Estimated by a model fitted to DFT

Au(111)–MnP-structured PdSi(011) interface
functional: ML-estimated r²SCAN+rVV10
remark: this method has passed no lab check, and failed one on pairs that react
work of separation (WoS): 2.41 J/m2

film of P4₂/mnm TaO₂(101) on P4₂/mnm SnO₂(101)
functional: ML-estimated r²SCAN+rVV10
remark: this method failed a lab check: work of separation
work of interfacial separation: 3.81 J/m2